Machine-learning estimates, not calculations

With ML-estimated r²SCAN+rVV10, we obtain for Zr(0001) on Zr-ended SrZrO3(101) (orthorhombic perovskite structure) (remark: this method failed a lab check: a work of adhesion's change between two substrates) a work of separation of 2.02 J m-2. With ML-estimated r²SCAN+rVV10, we obtain for an orthorhombic Y3Ge4(001)/monoclinic ScTaO4(110) junction (remark: this method failed a lab check: work of separation) a work of separation of 1.39 J m-2. With ML-estimated r²SCAN+rVV10, we obtain for a tetragonal BaS3(101)/TiSi2-type RuAl2(001) junction a work of separation of 1.23 J m-2. With ML-estimated r²SCAN+rVV10, we obtain for a tetragonal Ba2CaWO6(110)/tetragonal GeO2(100) junction a work of separation of 0.87 J m-2. Calculations on a cubic LaSn3(110)/body-centered tetragonal In(001) junction with ML-estimated r²SCAN+rVV10 yield a work of separation of 1.23 J m-2. With ML-estimated r²SCAN+rVV10, we obtain for I4/m Zr5Te4(110) on R-3 CaPdF6(01-12) (remark: this method failed a lab check: work of separation) a work of separation of 3.29 J m-2. Calculations on a rhombohedral NaHF2(01-12)/trigonal CdAs2O6(10-12) junction with ML-estimated r²SCAN+rVV10 yield a work of separation of 0.81 J m-2. With ML-estimated r²SCAN+rVV10, we obtain for a rhombohedral Pt3Te4(0001)/monoclinic Ni3Sn4(20-1) junction a work of separation of 1.06 J m-2. Calculations on an orthorhombic TiGe2(010)/rhombohedral B13C2(01-12) junction with ML-estimated r²SCAN+rVV10 yield a work of separation of 2.93 J m-2. With ML-estimated r²SCAN+rVV10, we obtain for a tetragonal SrMoO4(112)/CdSb-type ZnAs(100) junction a work of separation of 0.53 J m-2. Calculations on the B-ended aluminium diboride-structured NbB2(0001)/Ta(110) interface with ML-estimated r²SCAN+rVV10 (remark: this method has passed no lab check, and failed one on pairs that react) yield a work of separation of 6.62 J m-2. Calculations on the Zr-ended aluminium diboride-structured ZrB2(0001)/Na(110) interface with ML-estimated r²SCAN+rVV10 (remark: this method has passed no lab check, and failed one on pairs that react) yield a work of separation of 1.3 J m-2.